Machine-learning estimates, not calculations

estimated r2SCAN+rVV10 gives cubic cobalt disilicide (110) on an orthorhombic zirconium digermanide (010) substrate a W_sep of 3.09 J m⁻². estimated r2SCAN+rVV10 predicts that rhombohedral arsenic(0001) on a tetragonal hafnium dihydride (101) substrate has a W_sep of 1.13 J m⁻². estimated r2SCAN+rVV10 predicts that hexagonal hafnium(0001) on a tetragonal Zr₃Te(101) substrate has a W_sep of 3.03 J m⁻². estimated r2SCAN+rVV10 gives P4/mmm CoPt(101) on Fm-3m Cu(111) a W_sep of 3.57 J m⁻². estimated r2SCAN+rVV10 predicts that rock-salt thorium monophosphide (100) on a titanium disilicide (111) [Fddd] substrate has a W_sep of 1.52 J m⁻². estimated r2SCAN+rVV10 predicts that CsCl-type YbIn(100) on a tetragonal rubidium tetrafluoroaluminate (111) substrate (remark: this method failed a lab check: work of separation) has a W_sep of 0.79 J m⁻². estimated r2SCAN+rVV10 predicts that Y(0001) on Ta-ended Ta2N(10−11) (ε-Fe2N structure) (remark: this method has passed no lab check, and failed one on pairs that react) has a W_sep of 3.55 J m⁻². estimated r2SCAN+rVV10 predicts that F-43m ZnS(110) on P-3m1 ZrSe2(0001) has a W_sep of 0.21 J m⁻². estimated r2SCAN+rVV10 gives 413 MAX phase AlTi₄N₃(0001) on a tetragonal SrAu₂O₄(110) substrate (remark: this method failed a lab check: work of separation) a W_sep of 6.13 J m⁻². estimated r2SCAN+rVV10 predicts that P6222 NbGe2(0001) on R3m MoS2(0001) (remark: this method failed a lab check: work of separation) has a W_sep of 0.73 J m⁻². estimated r2SCAN+rVV10 gives hexagonal zirconium diboride (101̄1) on a cubic cadmium telluride (111)B substrate (remark: this method failed a lab check: work of separation) a W_sep of 1.46 J m⁻². estimated r2SCAN+rVV10 predicts that monoclinic alumina(100) on a tetragonal CZTSe(100) substrate has a W_sep of 0.2 J m⁻². estimated r2SCAN+rVV10 gives tetragonal Ba₂Nb₅O₉(001) on a tetragonal ditantalum boride (001) substrate a W_sep of 3.16 J m⁻². estimated r2SCAN+rVV10 gives orthorhombic Cu₂SnTe₃(101) on a monoclinic Co₂Al₉(101) substrate a W_sep of 1.66 J m⁻². estimated r2SCAN+rVV10 predicts that CsCl-type NdHg(110) on a cubic scandium dodecaboride (110) substrate has a W_sep of 3.19 J m⁻². estimated r2SCAN+rVV10 gives Pm-3m Pd3Sn(111) on Fm-3m Co2MnGa(110) a W_sep of 3.45 J m⁻². estimated r2SCAN+rVV10 predicts that cubic Sc₃InN(110) on a rhombohedral KLaO₂(0001) substrate (remark: this method failed a lab check: work of separation) has a W_sep of 0.47 J m⁻². estimated r2SCAN+rVV10 predicts that hexagonal titanium(101̄1) on a cubic cobalt aluminide (100) substrate has a W_sep of 6.65 J m⁻². estimated r2SCAN+rVV10 gives monoclinic Nb₆C₅(111̄) on a marcasite-type copper diselenide (010) substrate a W_sep of 3.09 J m⁻². estimated r2SCAN+rVV10 gives orthorhombic Pd₃Te₂(010) on an orthorhombic LiC(011) substrate (remark: this method failed a lab check: work of separation) a W_sep of 0.94 J m⁻². estimated r2SCAN+rVV10 gives P63/mmc Be(0001) on P63/mcm Zr5Al3C(10-11) a W_sep of 3.11 J m⁻². estimated r2SCAN+rVV10 gives half-Heusler YNiSb(110) on a cubic xenon(100) substrate a W_sep of 0.25 J m⁻². estimated r2SCAN+rVV10 gives P63mc InN(11-20) on F-43m CdS(100) a W_sep of 1.48 J m⁻². estimated r2SCAN+rVV10 gives I4/mmm Pr2O2Te(101) on I41/amd LuVO4(100) a W_sep of 0.72 J m⁻². estimated r2SCAN+rVV10 gives trigonal SrMg₂Bi₂(101̄1) on a hexagonal cadmium selenide (101̄0) substrate a W_sep of 0.54 J m⁻². estimated r2SCAN+rVV10 predicts that hexagonal Ti₂InN(0001) on a rhombohedral boron subphosphide (0001) substrate (remark: this method failed a lab check: work of separation) has a W_sep of 5.84 J m⁻². estimated r2SCAN+rVV10 predicts that rhombohedral RbLaO₂(101̄4) on a tetragonal Si₃Ge(112) [diamond structure (110)] substrate has a W_sep of 0.77 J m⁻². estimated r2SCAN+rVV10 predicts that hcp osmium(0001) on a cubic strontium sulfide (100) substrate (remark: this method failed a lab check: work of separation) has a W_sep of 0.95 J m⁻². estimated r2SCAN+rVV10 predicts that Fm-3m LaTe(100) on P4/nmm ZrS(001) has a W_sep of 0.77 J m⁻². estimated r2SCAN+rVV10 gives α-Mg₃Sb₂(0001) on a trigonal BaMg₂Sb₂(0001) substrate a W_sep of 1.26 J m⁻². estimated r2SCAN+rVV10 gives bcc radium(100) on a cubic nickel monoaluminide (110) substrate a W_sep of 1.25 J m⁻². estimated r2SCAN+rVV10 predicts that Td-WTe₂(001) on a monoclinic arsenic telluride (001) substrate (remark: this method failed a lab check: work of separation) has a W_sep of 0.27 J m⁻².